Estimates, from a fitted model

compound | ML-estimated static relative permittivity
Zr0.25Hf0.2Ti0.25Ge0.05Sn0.25O2 | 28.1
CuGa0.56Al0.44O2 | 9.1
KI0.8Cl0.2 | 5.1
MgTeSeS5 (Pbcn, No. 60) | 12.9
BaRb9Al3BrF19 | 6.5
P-421m Ca2MgGe2O7 | 12.6
Ba2Zn2TeSO2 | 12.3
Ba2Mg0.97Zn0.03WO6 | 18.4
MnTaSbO6 (Pnma, No. 62) | 17.7
Ba4YbB3O10 | 12.2
Ho2MnCoS3O15 | 8.2
Sr2Gd3Sc2Al3O14 | 19.6
Sr2NdTa2VO11 | 25.2
CaMn3FeSi3O11 | 9.7
Mg0.7Ba0.3MnO3 (Pnma, No. 62) | 17.5
GeH10Br4O5 | 5.2
Yb4ZnCuO8 (F-43m, No. 216) | 15.3
Ba2TiF8 | 9.9
TmCdO3 | 14.2
Sc0.07Al0.93N | 10.6
RhFeO3 | 18.1
Sc2GeO4 | 16.9
CeVS4 | 13.9
R-3 NiPtO3 | 10.1
LaHfTaO6 | 35.8
CsGa2ICl6 | 5.4
Rb2Sr2MnF10 | 7.0
Na2Zn2Ag2B2O7 | 8.4
Ca2Ce3Cr4Fe3O17 | 21.8
AgTa0.33Nb0.67O3 | 347
ZrAs2O3Cl8 | 5.7
CsNb(AsO4)2 | 14.1